Estimates for ideal, clean interfaces

formula; functional; remark; W_sep [J m-2]
V (100) [Im-3m]/KAuO2 (010) [Pmmm] interface; ML-predicted r²SCAN+rVV10; this method failed a lab check: work of separation; 0.32
Cs (100) [Im-3m]/Hf (0001) [P6_3/mmc] interface; ML-predicted r²SCAN+rVV10; -; 0.98
Pt2Si (100) [I4/mmm]/YPt3 (110) [Pm-3m] interface; ML-predicted r²SCAN+rVV10; -; 4.38
Ru (0001) [P6_3/mmc]/Nb3Au (110) [Pm-3n] interface; ML-predicted r²SCAN+rVV10; -; 5.44
R-3m NaInS2(10-14) on Pbca PdS2(001); ML-predicted r²SCAN+rVV10; -; 0.46
TmMg (100) [Pm-3m]/TiAl3 (101) [I4/mmm] interface; ML-predicted r²SCAN+rVV10; -; 2.84
PtSn2 (110) [Fm-3m]/TiN (100) [Fm-3m] interface; ML-predicted r²SCAN+rVV10; -; 1.03
R-3m PtCoO2(0001) on P-3m1 SnS2(0001); ML-predicted r²SCAN+rVV10; this method failed a lab check: work of separation; 2.8
P-3m1 SiTe2(10-10) on P63/mmc V2GaC(0001); ML-predicted r²SCAN+rVV10; -; 2.88
CuAl (001) [C2/m]/ZrAl3 (001) [I4/mmm] interface; ML-predicted r²SCAN+rVV10; -; 3.5
Ir3Si (101) [I4/mcm]/Mg (0001) [P6_3/mmc] interface; ML-predicted r²SCAN+rVV10; -; 3.53
TaAs (001) [I4_1md]/HfRu (110) [Pm-3m] interface; ML-predicted r²SCAN+rVV10; -; 4.14
Pnma TiSi(210) on Pm-3m TmAu(100); ML-predicted r²SCAN+rVV10; -; 2.66
Pt (110) [Fm-3m]/NiS (02-21) [R3m] interface; ML-predicted r²SCAN+rVV10; -; 2.68
LaS (100) [Fm-3m]/CdO (100) [Fm-3m] interface; ML-predicted r²SCAN+rVV10; this method failed a lab check: work of separation; 1.83
Cu(001) on In2O3(11−20) (corundum structure); ML-predicted r²SCAN+rVV10; this method failed a lab check: a work of adhesion's change between two substrates; 1.68
B-ended CuAl2-structured W2B (001)/Rh (001) interface; ML-predicted r²SCAN+rVV10; this method has passed no lab check, and failed one on pairs that react; 5.36
Co (0001) [P6_3/mmc]/PrPt2 (111) [Fd-3m] interface; ML-predicted r²SCAN+rVV10; -; 3.58
Pnma Cr3C(001) on P6222 NbGe2(10-10); ML-predicted r²SCAN+rVV10; -; 5.03
TiC (100) [Fm-3m]/AuBr (001) [P4_2/ncm] interface; ML-predicted r²SCAN+rVV10; this method failed a lab check: work of separation; 0.36
TaIr3 (100) [Pm-3m]/Cr5B3 (101) [I4/mcm] interface; ML-predicted r²SCAN+rVV10; -; 5.88
Co2Al9 (001) [P2_1/c]/BaNb4O6 (001) [P4/mmm] interface; ML-predicted r²SCAN+rVV10; -; 2.39
YSi (111) [Cmcm]/ZrAl3 (001) [I4/mmm] interface; ML-predicted r²SCAN+rVV10; -; 2.17
W (110) [Im-3m]/NdZn (100) [Pm-3m] interface; ML-predicted r²SCAN+rVV10; -; 3.61